Machine-learning estimates, not calculations

surrogate HSE predicts that the Fe_Hf–Zr_Hf complex in baddeleyite-type HfO2 has a pair binding energy (Fe_Hf²⁻ + Zr_Hf⁰ → (Fe_Hf-Zr_Hf)²⁻, positive if bound) of 0.06 eV.

surrogate HSE predicts that the Sc_Si–Cu_i complex in 4H-CSi has a pair binding energy (Fermi energy at the valence band edge, positive if bound) of 0.77 eV.

ML-estimated HSE predicts that the Ba_Zr–Ta_Zr complex in m-O2Zr (remark: shallow levels aren't counted) has a transition level (+/−) above E_v of 1.43 eV.

ML-estimated HSE predicts that the C_i–Fe_i complex in ordered Hf0.5Zr0.5O2 (Pc) (an ordered alloy) (remark: shallow levels aren't counted) has a double donor level (2+/+) above E_v of 2.89 eV.

ML-predicted HSE predicts that the Re_Hf–Ni_i complex in zircon-type HfO4Si has a pair binding energy (neutral pair from neutral constituents, positive if bound) of 1 eV.

estimated HSE gives Re on Si's site next to interstitial Na in alpha-quartz SiO2 (P3221) (remark: shallow levels aren't counted) a triple donor level (3+/2+) above E_v of 1.3 eV.

estimated HSE gives the Cr_i–Cr_i complex in Si a pair binding energy (Cr_i⁰ + Cr_i⁰ → (Cr_i-Cr_i)⁰, positive if bound) of 0.98 eV.

estimated HSE predicts that migration of the Co interstitial in bixbyite In2O3 (neutral charge state) has a migration barrier of 0.58 eV.

surrogate HSE gives the Cd_Ga–Co_i complex in GaN a pair binding energy (neutral pair from neutral constituents, positive if bound) of 3.48 eV.

estimated HSE predicts that the Mo_Zn–Va_Se complex in SeZn has a pair binding energy (Mo_Zn⁺ + Va_Se²⁺ → (Mo_Zn-Va_Se)³⁺, positive if bound) of -0.51 eV.

ML-predicted HSE predicts that Cd on Ga's site next to Sn on Ga's site in InGaZnO4 (P2/m) (an ordered alloy) has a pair binding energy (Cd_Ga⁰ + Sn_Ga⁺ → (Cd_Ga-Sn_Ga)⁺, positive if bound) of 0.08 eV.

ML-HSE predicts that the Y_In–N_i complex in InP has a pair binding energy (Y_In⁰ + N_i⁻ → (Y_In-N_i)⁻, positive if bound) of 0.4 eV.

ML-predicted HSE predicts that the Lu_La–Zr_La complex in hexagonal La2O3 has a pair binding energy (Fermi energy at the conduction band edge, positive if bound) of 0.03 eV.

ML-r²SCAN gives migration of the Al interstitial in zinc blende BN (1- charge state) a migration barrier of 2.65 eV.

ML-estimated HSE predicts that the Hf_Zn–Li_i complex in TeZn has a pair binding energy (Fermi energy at mid-gap, positive if bound) of -0.48 eV.

surrogate HSE gives the Al_N–Va_Al complex in AlN a pair binding energy (neutral pair from neutral constituents, positive if bound) of 8.12 eV.